ML estimates (not simulated directly).

ML-r2SCAN predicts that the (101) tetragonal Cs3TlCu4Sn4Se12 surface [P4cc, #103] has a surface energy of 0.20 J/m2.